All values below are estimates from a machine-learned model of what the named method would give, not calculations or measurements. Some random noise has been added.

The ML-predicted HSE06 hybrid DFT trap binding energy (last interstitial only, all species neutral, positive if trapped) for the defect in diamond-cubic Ge (Fd-3m) made by adding the H_i defect to a vacancy decorated with one In on adjacent substitutional sites is 2.2 eV.
The total cluster binding energy that ML-predicted HSE06 hybrid DFT assigns to a cluster of two Sb and one Ga substituted next to a vacancy in diamond-cubic Ge (Fd-3m) (remark: all defects neutral) is 4.1 eV.
For the defect in diamond-cubic Ge (Fd-3m) made by adding interstitial chromium to a single B3V defect, the attachment energy (one extra neutral interstitial joining a neutral cluster, positive if bound) expected from ML-predicted HSE06 hybrid DFT is 4.21 eV.
The value we adopt for the ML-predicted HSE06 hybrid DFT pairing energy (positive = bound) for neutral defects of Ba on Si's site next to Li on Ge's site in zinc-blende SiGe (F-43m, an ordered alloy) is 3.1 eV.
